ML estimates for materials that may not exist

Calculations on BaCo(SeO3)2 [C2/c] (at 300 K) with ML-r²SCAN yield a 90% thermal conductivity accumulation frequency of 185 cm⁻¹.